Estimates for ideal, clean interfaces

Task: estimate the surrogate r2SCAN+rVV10 result for P4/mbm Hf3Si2(110) on I4/m Nb5Te4(100).
Answer: work of separation 2.8 J/m²

Q: What does surrogate r2SCAN+rVV10 give for ZrTe<sub>3</sub>(001) covered by Ni<sub>3</sub>S<sub>2</sub>(01-12)?
A: The work of separation is 1.2 J/m².

Q: What does surrogate r2SCAN+rVV10 give for RbF(100) covered by MgPd(100) (remark: this method failed a lab check: work of separation)?
A: The work of separation is 0.4 J/m².

Task: estimate the surrogate r2SCAN+rVV10 result for Pmmn Cu3Al(100) on P2/c InNbO4(110) (remark: this method failed a lab check: work of separation).
Answer: work of separation 1.4 J/m²

Task: estimate the surrogate r2SCAN+rVV10 result for MgPd(110) covered by TiGe<sub>2</sub>(001).
Answer: work of separation 2.4 J/m²

Task: estimate the surrogate r2SCAN+rVV10 result for Zr<sub>3</sub>AlN(021) covered by NbTe<sub>2</sub>(20-1).
Answer: work of separation 1.8 J/m²

Q: What does surrogate r2SCAN+rVV10 give for LuMg(110) covered by YNi<sub>2</sub>(100)?
A: The work of separation is 2.9 J/m².

Task: estimate the surrogate r2SCAN+rVV10 result for Fm-3m Cu(111) on Fm-3m PtIn2(111).
Answer: work of separation 2 J/m²